All values below are estimates from a machine-learned model of what the named method would give, not calculations or measurements. Some random noise has been added.

Evaluating the minimum segregation energy (interface minus semiconductor interior, at the most favourable site) for N on a host lattice site in the interfacial region of WSi2/Ge(110) (remark: an idealized interface) with surrogate r2SCAN gives -2.5 eV.
Modelling one H atom in an interstitial position in the interfacial region of Y2In (relaxed from COD 1539401)/Si(111) (remark: an idealized interface) with surrogate r2SCAN, one finds that the dopant segregation energy (best interface site relative to the semiconductor interior, negative if the interface is preferred) is -1.3 eV.
For the bulk-to-interface segregation energy of a substitutional N atom placed at the Fe3Si (D03)-on-Si(111) interface (remark: an idealized interface), surrogate r2SCAN yields about -0.9 eV.
Next is an extra Pd atom between lattice sites at the plane of contact between Mo3Si and Si(110) (remark: an idealized interface), where surrogate r2SCAN puts the segregation energy per dopant atom at -2.1 eV.
The predicted segregation energy for an interstitial Ta atom where Cu meets SiGe(110) (remark: an idealized interface), using surrogate r2SCAN, is -2.18 eV.
For a system consisting of amorphous SiO1.22N0.52 on Si(001) with a substitutional S atom at the interface (remark: an idealized interface; a learned potential made the glass), the surrogate r2SCAN dopant segregation energy (best interface site relative to the semiconductor interior, negative if the interface is preferred) is about -1.73 eV.
The surrogate r2SCAN data give the solute segregation energy (energy with the dopant at its preferred interface site less that with it in the semiconductor) for one As atom in place of a host Si atom placed at the TiN-on-Si(110) interface (remark: an idealized interface) as -1.16 eV.
Within the surrogate r2SCAN approximation, the energy of segregation (dopant at the optimal interface site minus dopant in the semiconductor) for an extra Zr atom between lattice sites at the Os/Ge(001) interface (remark: an idealized interface) takes the value -3.4 eV.
